IF (iodine monofluoride) (Cmc21) by ML-HSE06 hybrid DFT -> predicted bandgap energy 2.25 eV